Surrogate-model predictions

We ran ML-predicted r2SCAN+rVV10 on Nb(110) bonded to LaInO3(100) (remark: this method failed a lab check: a work of adhesion's change between two substrates) and found that its interfacial work of separation is 3 J/m^2.

We ran ML-predicted r2SCAN+rVV10 on orthorhombic KO(111)/C54 RuAl2(001) and found that its interfacial work of separation is 0.57 J/m^2.

When hexagonal Hf(0001)/tetragonal HfH2(112) is calculated with ML-predicted r2SCAN+rVV10, the interfacial work of separation is 3.04 J/m^2.

We ran ML-predicted r2SCAN+rVV10 on hexagonal NaO(10-10)/tetragonal MgF2(100) and found that its interfacial work of separation is 0.92 J/m^2.

When cubic LaMg(100)/tetragonal Pt2Si(112) is calculated with ML-predicted r2SCAN+rVV10, the interfacial work of separation is 3.18 J/m^2.

When orthorhombic Nb2B3(010)/monoclinic Ta2O5(100) is calculated with ML-predicted r2SCAN+rVV10 (remark: this method failed a lab check: work of separation), the interfacial work of separation is 2.36 J/m^2.

We ran ML-predicted r2SCAN+rVV10 on orthorhombic NbB(010)/β-Mn-type Mo3Al2C(110) and found that its interfacial work of separation is 4.61 J/m^2.

We ran ML-predicted r2SCAN+rVV10 on I4/m Nb4N5(100) on P4/mmm Ba2Nb5O9(001) and found that its interfacial work of separation is 1.76 J/m^2.

We ran ML-predicted r2SCAN+rVV10 on Zn(0001) bonded to Pd2Si(10−11) (remark: this method has passed no lab check, and failed one on pairs that react) and found that its interfacial work of separation is 2.13 J/m^2.

When cubic ScS(100)/rhombohedral KSmS2(10-14) is calculated with ML-predicted r2SCAN+rVV10 (remark: this method failed a lab check: work of separation), the interfacial work of separation is 0.5 J/m^2.

When Ce(001) on Ta-ended Ta2B(001) (CuAl2 structure) is calculated with ML-predicted r2SCAN+rVV10 (remark: this method has passed no lab check, and failed one on pairs that react), the interfacial work of separation is 3.02 J/m^2.

We ran ML-predicted r2SCAN+rVV10 on orthorhombic GdAlO3(110)/orthorhombic RuAs2(010) and found that its interfacial work of separation is 1.02 J/m^2.